Machine-learning estimates, not calculations

crystal  space group  case  method  binding energy (positive if they attract) (As_Zr(+1) + v_Zr(-1) → As_Zr–v_Zr(0)) [eV]
monoclinic ZrO2  P21/c  As on Zr's site next to a vacancy of Zr  surrogate hybrid DFT (HSE06)  0.85